Estimated by a model fitted to DFT

According to surrogate r2SCAN+rVV10, Ga(010) deposited on Ta-terminated ε-TaN-structured TaN(0001) (remark: this method has passed no lab check, and failed one on pairs that react) has a work of separation of 4.15 J/m2.

According to surrogate r2SCAN+rVV10, P63/mmc Hf2S(0001) on Cmcm ScGe(111) has a work of separation of 2.86 J/m2.

At the surrogate r2SCAN+rVV10 level, Pm-3m Ti3InN(100) on I4/mcm Ta2B(001) shows a work of separation of 4.83 J/m2.

According to surrogate r2SCAN+rVV10, CaCN2(11-20) (R-3m) covered by ZrS2(0001) (P-3m1) has a work of separation of 0.38 J/m2.

According to surrogate r2SCAN+rVV10, BaCu4S3(010) (Cmcm) covered by NiSi2(111) (Fm-3m) (remark: this method failed a lab check: work of separation) has a work of separation of 0.58 J/m2.

At the surrogate r2SCAN+rVV10 level, Co2FeAl(110) (Fm-3m) covered by ThRh3(100) (Pm-3m) shows a work of separation of 4.47 J/m2.

According to surrogate r2SCAN+rVV10, IrO2(100) (P4_2/mnm) covered by Pd5B2(201) (C2/c) has a work of separation of 2.48 J/m2.

At the surrogate r2SCAN+rVV10 level, Pm-3m MgAg(110) on Pnma Co2Si(100) shows a work of separation of 2.7 J/m2.

At the surrogate r2SCAN+rVV10 level, ZrNi3(0001) (P6_3/mmc) covered by Zr2InN(0001) (P6_3/mmc) shows a work of separation of 4.3 J/m2.

According to surrogate r2SCAN+rVV10, FeCo(110) (Pm-3m) covered by B13C2(01-12) (R-3m) has a work of separation of 4 J/m2.

At the surrogate r2SCAN+rVV10 level, Pt(111) deposited on PtSi(210) (remark: this method has passed no lab check, and failed one on pairs that react) shows a work of separation of 3.48 J/m2.

At the surrogate r2SCAN+rVV10 level, P-6m2 MoC(10-10) on C2/c Nb2O5(100) (remark: this method failed a lab check: work of separation) shows a work of separation of 1.33 J/m2.

At the surrogate r2SCAN+rVV10 level, NdPO4(010) (P2_1/c) covered by PrCd(110) (Pm-3m) (remark: this method failed a lab check: work of separation) shows a work of separation of 1.09 J/m2.

According to surrogate r2SCAN+rVV10, Mn2Au(001) (I4/mmm) covered by LaNi2(110) (Fd-3m) has a work of separation of 2.96 J/m2.

At the surrogate r2SCAN+rVV10 level, ScNi2(110) (Fd-3m) covered by LaSn3(100) (Pm-3m) shows a work of separation of 2.94 J/m2.

At the surrogate r2SCAN+rVV10 level, Pd(001) deposited on Ti-terminated Ti2AlC(0001) (remark: this method has passed no lab check, and failed one on pairs that react) shows a work of separation of 5.84 J/m2.